Every entry in this file is a machine-learned estimate of what the listed functional would return, not a calculated or measured result. Some random noise has been added.

With ML-predicted HSE06, the binding energy (energy released when two neutral defects form a neutral pair) for the first-neighbour pair formed by one C atom in an interstitial position and a vacancy on the Ge sublattice in SiGe, ordered as zinc blende (the real alloy is random) is 4.1 eV.
With the ML-predicted HSE06 functional, the incremental binding energy (separate cluster and interstitial minus the combined complex, all neutral) for the Ru interstitial held at the B2V complex in germanium works out to 4.14 eV.
The value we adopt for the ML-predicted HSE06 pair dissociation energy (energy needed to split the neutral pair into isolated neutral defects) of Cl substituting for Ge as a nearest neighbour of one Ru atom in an interstitial position in Ge (Fd-3m) is about 2.4 eV.
The ML-predicted HSE06 number for the neutral binding energy (referenced to the two isolated neutral defects, positive if pairing is favoured) of Fe on the Ge sublattice next to B substituting for Si in SiGe, ordered as zinc blende (the real alloy is random) is about -0.11 eV.
The table lists the ML-predicted HSE06 pair stabilization energy (energy saved by combining two neutral defects into a neutral complex) for Mg occupying one Si site in the first coordination shell of a substitutional O atom in Si (Fd-3m) as 3.0 eV.
In ML-predicted HSE06, the total binding energy (energy released on assembling the neutral cluster from isolated neutral defects) associated with a cluster of two P and two As substituted next to a vacancy in Si is 6.5 eV.
[ML-predicted HSE06] The trapping energy (energy released when the neutral cluster binds one more neutral interstitial) for a vacancy decorated with four Te on adjacent substitutional sites in Si with a single Au interstitial attached is about 0.6 eV.
At the ML-predicted HSE06 level, the attachment energy (one extra neutral interstitial joining a neutral cluster, positive if bound) for germanium containing the Ag_i defect attached to a vacancy decorated with one Zn on adjacent substitutional sites is 3.3 eV.
With exchange and correlation described by ML-predicted HSE06, the stepwise interstitial binding energy for Li at an interstitial site added to a dopant-vacancy complex of composition Ge2V in Si (Fd-3m) (remark: all defects neutral) is 1.4 eV.
Note on the Bi2BV cluster in germanium (remark: all defects neutral): total cluster binding energy with ML-predicted HSE06 is 4.1 eV.
If ML-predicted HSE06 is used for the nearest-neighbour configuration of Ni substituting for Si and a single vanadium interstitial in SiGe, ordered as zinc blende (the real alloy is random), the resulting pair binding strength (energy by which the neutral pair lies below its separate neutral constituents) is 1.94 eV.
If ML-predicted HSE06 is used for SiGe, ordered as zinc blende (the real alloy is random) with the Au-on-Ge substitution sitting right next to Ca at a site normally held by Si, the resulting association energy (energy released on pairing, with all species neutral) is 2.07 eV.
System: one Au atom in place of a host Si atom and an extra C atom between lattice sites side by side in SiGe (F-43m) (remark: all defects neutral); functional: ML-predicted HSE06; pairwise binding energy: 0.8 eV.
